compound	space group	case	functional	remark	result
single-layer PdSe2/MoSi2 (110)	-	-	ML-r2SCAN+rVV10	-	unrelaxed work of separation 2.1 J/m²
W3Se	I-4	-	ML-r2SCAN	-	bulk modulus 107 GPa
(111) SnPdRuMg surface	F-43m	-	ML-r2SCAN	-	work function 3.7 eV
Na7O2I3	I4/mmm	temp. 300 K	ML-r2SCAN	-	isotopically pure lattice thermal conductivity 1.3 W/(m K)
C23F34O3	P1	-	ML-r2SCAN+rVV10	-	electron effective mass 7 electron masses
amorphous Ge47Si43Mg10 oxynitride with 32% N	-	-	ML-r2SCAN	a learned potential made the glass	static dielectric constant 8
(510) PdSe2O8 surface	C2/m	from the bulk band edges	ML-HSE06	-	ionization energy 9.7 eV
PrCa2SbO6	P21/c	-	ML-r2SCAN	without LO-TO splitting	highest zone-center phonon 705 cm⁻¹
PtCu2Y2Ca2BaO10	Cm	-	ML-r2SCAN+U, with HSE06's ε∞	-	static dielectric constant 16
SrS8	C2	-	ML-r2SCAN	-	estimated band gap 1.8 eV
NiAlYCaTeSe3	Cmcm	V_Ni	ML-HSE06	further charges may be stable	transition level above valence band (0/-1) 0.4 eV
VSi2/GaN (0001) Schottky contact	-	-	ML-r2SCAN with HSE06 band edges	this method failed a lab check	electron barrier 0.8 eV